Estimates, from a fitted model

For each compound: ML-estimated low-frequency dielectric constant; ML-estimated hardness [GPa]; ML-estimated enthalpy of formation [eV/atom]; ML-estimated average atomic volume [Å³]; ML-estimated bandgap [electron volts]
MgO₄Sr₃ = 13.3 6.1 -3.04 15.2 5.4
Y0.97Bi0.03TiTaO6 = 32.6 7.3 -3.42 12.1 3.5
Cu₀.₀₇Zn₀.₉₃SO₃ = 7.2 4.08 -1.54 13.3 3.7
Ca₂Gd₀.₀₁Ho₀.₉₉NbLa₀.₀₁₈O₆.₀₄ = 27.7 7.7 -3.44 13.1 4.1
Sr₂YNb₀.₇Ta₀.₃La₀.₀₁₆O₆.₀₃₂ (Fm-3m) = 32.5 7.2 -3.42 14.2 4.0
NdO₃Y = 21.9 7.4 -3.84 14.7 5.4
Sr(HF2)2 = 7.2 1.10 -2.83 11.3 10.8
GaLuO₃ = 12.1 13.1 -3.11 12.0 4.6